# Approximate values from a learned model for known or invented materials (not first-principles results)

According to ML-HSE06, Ag2SiSe3 (Cmc21, #36) has an ε_inf of 6.77.
At the ML-r²SCAN and r²SCAN+rVV10 level, Ba2GeSb4S10 (P42/mbc, #135) shows an ε_inf of 7.17.
According to ML-r²SCAN and r²SCAN+rVV10, Lu3CuO5 (P21/c, #14) has an ε_inf of 4.41.
According to ML-r²SCAN and r²SCAN+rVV10, KSbS2 (P21/c, #14) has an ε_inf of 5.62.
According to ML-r2SCAN, RbBa3CeMgCd4As7 (R3m, #160) has an ε_elec from r2SCAN of 10.9.
According to ML-r2SCAN, TiGe2O6 (C2/c) has an ε_inf of 3.71.
At the ML-HSE06 level, LaGa3O6 (P21/c) shows an ε_inf of 3.68.
According to ML-r²SCAN+U, ZnNiO3 (R-3, #148) has an ε_inf of 9.2.
According to ML-r²SCANh, Ir5Ta9O30 (C2, #5) has an ε_inf of 6.11.
According to ML-HSE06, lanthanum oxychloride (R-3m, #166) has an ε_inf of 3.54.
At the ML-r2SCAN level, double perovskite Sr2CaTeO6 shows an ε_elec from r2SCAN of 3.42.
At the ML-r2SCAN level, Ga8GeO14 (Pmc21, #26) shows an ε_inf of 3.38.
At the ML-HSE06 level, V2Si2Bi8SeO20 (P1, #1) shows an ε_inf of 4.79.
At the ML-r²SCAN and r²SCAN+rVV10 level, Ba(PF6)F (P1) shows an ε_inf of 2.05.
At the ML-HSE06 level, Ca2CoNb2O8 (C2/c, #15) shows an ε_inf of 4.13.
According to ML-r2SCAN, germanium disulfide (P3121, #152) has an ε_elec from r2SCAN of 5.24.
According to ML-r2SCAN, Ca15Al4O21 (Cm, #8) has an ε_elec from r2SCAN of 3.23.
At the ML-HSE06 level, RbScCoC6N9 (C2/c, #15) shows an ε_inf of 3.03.
At the ML-r2SCAN level, LiAgAl2Te4 (I-4, #82) shows an ε_elec from r2SCAN of 6.49.
At the ML-r2SCAN level, InSb(P2O7)2 (Pna21, #33) shows an ε_elec from r2SCAN of 2.65.
At the ML-r2SCAN level, BePtO3 (R-3c, #167) shows an ε_elec from r2SCAN of 7.83.
According to ML-r2SCAN, BiTaO4 (Cm) has an ε_elec from r2SCAN of 5.24.
At the ML-r2SCAN level, Li4P2S5 (P-1, #2) shows an ε_elec from r2SCAN of 4.55.
According to ML-HSE06, HgAl4O7 (Pmn21, #31) has an ε_inf of 2.95.
At the ML-HSE06 level, Nd2V2Se7 (P-1) shows an ε_inf of 9.5.
According to ML-HSE06, on the structure from r²SCAN+U, Ra3Mo2O9 (R-3m, #166) has an ε_inf of 4.15.
At the ML-r²SCAN and r²SCAN+rVV10 level, Rb10Hf3Ti2I25Br5 (P-1, #2) shows an ε_inf of 4.16.
According to ML-r2SCAN, Ra8Si7GeO24 (P63/m, #176) has an ε_inf of 3.03.
According to ML-HSE06, Na2ZnGeO4 (Pmn21) has an ε_inf of 2.75.
According to ML-HSE06, YSbSe3 (P21/m) has an ε_inf of 8.5.
According to ML-r2SCAN, YPuNp2InBi2O12 (C2/m, #12) has an ε_inf of 5.92.
At the ML-r2SCAN level, Ra2MgB6O12 (R-3, #148) shows an ε_inf of 2.80.